Predictions of a model fitted to DFT for possibly hypothetical materials (not first-principles results):

ML-r²SCAN+rVV10 run on cubic zirconia(111) deposited on rock-salt lithium fluoride (100), coincidence cell 2 finished: interface dipole = 0.8 eV